# Estimates from a network trained on simulations (not first-principles results)

Calculations on monoclinic ordered Nb0.5Ta0.5Pd2 [C2/m] with ML-r²SCAN yield an elastic constant (C44) of 95.5 GPa.

Calculations on hexagonal Rb2Se2 [P-62m] with ML-r²SCAN+rVV10 yield an elastic constant (C44) of 8.6 GPa.